Y11Mg9Cu4 in Cmmm, orthorhombic was studied in ML-DFT-r2SCAN, where its formation energy with spin-orbit coupling equals -0.17 eV/atom.
Within ML-r2SCAN+U+rVV10 shifted to the HSE06 gap, VBi2F5 in P-1, triclinic is found to have a birefringence at 589 nm of 1.02.
Within ML-DFT-r2SCAN, DyMg2Al7CoCu5 in Cm, monoclinic is found to have a width of hyperbolic range of 0.000 eV.
BaNiP2 in P-6m2, hexagonal was studied in ML-DFT-r2SCAN, where its interband ε2 (0.5 eV) equals 21.3.